ML-DFT (r2SCAN) gives TaMn in Pm-3m a bulk resistivity at room temperature of 8 μΩ cm.

ML-DFT (r2SCAN) predicts that BaMgZn<sub>2</sub> in Fm-3m, #225 has a bulk resistivity at room temperature of 39 μΩ cm.

ML-DFT (r2SCAN) gives Cr3CoTe4 in I4/mmm a bulk resistivity at room temperature of 59 μΩ cm.

ML-DFT (r2SCAN) predicts that Pt<sub>6</sub>OsCu<sub>5</sub> in Immm, #71 has a bulk resistivity at room temperature of 22 μΩ cm.

ML-DFT (r2SCAN) predicts that Ti<sub>3</sub>Ni<sub>2</sub>C<sub>4</sub> in R-3m, #166 has a bulk resistivity at room temperature of 36 μΩ cm.

ML-DFT-PBEsol gives Co2MnSn in Fm-3m a bulk resistivity at room temperature of 10 μΩ cm.

ML-DFT-PBEsol gives TbCoSb<sub>2</sub> in P4/nmm, #129 a bulk resistivity at room temperature of 33 μΩ cm.

ML-DFT-PBEsol predicts that La<sub>6</sub>CuZn<sub>5</sub> in Immm, #71 has a bulk resistivity at room temperature of 82 μΩ cm.